Surrogate-model predictions

Calculations on Fm-3m HfO<sub>2</sub>(110) with a Fm-3m Pt(111) overlayer with estimated r²SCAN+rVV10 (remark: this method failed a lab check: work of separation) yield a work of separation of 1.66 J/m². With estimated r²SCAN+rVV10, we obtain for P6<sub>3</sub>/mmc GaSe(0001) with a P4<sub>2</sub>/nmc Nb<sub>4</sub>O<sub>5</sub>(201) overlayer (remark: this method failed a lab check: work of separation) a work of separation of 0.46 J/m².